Estimates, from a fitted model

Columns: ML-estimated band gap [electron volts]; ML-estimated modulus of compression [GPa]
SrAsS | 1.43 43.4
Mn₃Cu₆Mo₂S₆O₂₈ | 2.18 57
Ti₀.₈Mn₀.₂O₂ | 2.35 196
As₀.₇₈BaO₈P₁.₂₂Sn | 4.52 59
Bi₂Br₂O₁₁S | 3.92 42.0
Li₀.₆₅Bi₀.₄₂₃Sb₀.₀₂₇I₂ | 1.82 15.5
CsTiSbO₅ (Pna2₁, #33) | 3.24 91
DyGa₃Se₆ | 2.14 45.2
Sc₂SO₆ | 6.04 119
KBa₃(BiO₃)₄ | 1.41 115
Ag₄.₁Ba₆Sn₂.₉S₁₆ | 2.19 46.0
Ba₂GaHoTe₅ | 1.09 33.0
GaW₂Te₂Br₄ | 1.49 20.5
P₀.₅GaSb₀.₅ | 1.46 73
HgPAgS₃ | 2.31 35.2
Sm₂O₂(CS₂) | 2.94 85
Nd₂MoS₂O₁₀ | 3.30 71
BaYb₂S₄ | 2.43 64
P₁.₈As₀.₂O₃ | 5.09 17.4
Na₂Pr₄PtO₉ | 2.31 114
NaS1.96Te0.04 | 2.38 20.9
CsHgPS₃ | 2.85 15.8
PAuS₃ | 2.11 13.5
KIn₀.₉Lu₀.₁Se₂ | 2.49 23.5
Mg₆Cu₄Hg₃Cl₆O₁₀ | 2.26 53
Zn₁₂Ge₁₇(B₄O₂₉)₂ (P4̄, #81) | 4.83 115
CaPb0.2Sn0.8O3 | 3.75 157
NiC₂S₀.₆O₁.₄N₂ | 3.06 23.8
Bi2Te2.9Se0.1 | 0.19 35.1
Sn₀.₀₆₄₅Ge₀.₉₃₅₅ | 0.55 71
RuSi₀.₁Ge₀.₉ | 0.22 182
LiGa₀.₆Al₀.₄S₂ | 4.16 49.3